Learned estimates of DFT results for known or invented materials (not simulated directly)

According to ML-r2SCAN, Sc4BiSnN2 [P-6m2] has a predicted band gap of 0.00 eV.